Formula & Symmetry & Case & Theory & Remark & Result \\
\hline
orthorhombic SrMgOS & Pbcm, No. 57 & - & ML-r2SCAN & - & electron effective mass 0.37 electron masses \\
InNi on amorphous SiO2 & - & - & ML-r2SCAN & a learned potential made the glass; this method failed a lab check & effective work function 4.08 eV \\
trigonal Te (10-10) covered by hexagonal CoSn (10-10) & - & - & ML-r2SCAN+rVV10 & this method failed a lab check & work of separation 1.77 J/m² \\
amorphous Sb17Ge20Te54S9 & - & - & ML-r2SCAN+D3 & a learned potential made the glass & formation energy 0.00 eV/atom \\
ZnCo4O8 & C2/m & - & ML-r2SCAN+U & - & hole mass 2.67 m_e \\
triclinic PbYb6O4(VO4)4 & P-1, No. 2 & - & ML-HSE06 & - & electronic permittivity 4.08 \\
Cu3Sn & Fm-3m & neutral Sn vacancy, Sn-rich & ML-r2SCAN & - & formation energy 0.19 eV \\
rhombohedral lithium niobate & R-3, No. 148 & - & ML-r2SCAN+U & - & shear modulus 39.7 GPa \\
indium in silver at 900 K & - & - & ML-r2SCAN & - & free energy of segregation to grain boundaries -0.11 eV \\
cubic ordered Ga0.25Al0.75Sb & P-43m, No. 215 & carbon substituting for antimony (C_{Sb}) & ML-HSE06 & further charges may be stable & transition level above valence band (0/-1) 0.05 eV \\
orthorhombic iron(III) fluoride & Cmcm, No. 63 & - & ML-r2SCAN, quasi-harmonic to first order & - & mean linear thermal expansion at 300 K by r2SCAN 19.0 10⁻⁶/K \\
monoclinic MgH18C2S2N2O12 & C2/c, No. 15 & - & ML-HSE06, on the structure from r2SCAN & - & electronic permittivity in HSE06 2.27 \\
amorphous Mo80Al20 oxide & - & - & ML-r2SCAN+rVV10 & a learned potential made the glass & Young's modulus 44.3 GPa \\
monolayer WSe2 on Ag(100) & - & - & ML-r2SCAN+rVV10 & - & unrelaxed work of separation 0.68 J/m² \\
orthorhombic thallium aluminum oxide (Tl3AlO6) & Cmc21, No. 36 & (130) surface plane, from the bulk band edges & ML-r2SCAN & - & ionization energy 6.64 eV \\
P63/mmc AgAlO2(11-20) on R-3c Al2O3(01-12) & - & - & ML-r2SCAN+rVV10 & this method failed a lab check & work of separation 1.56 J/m² \\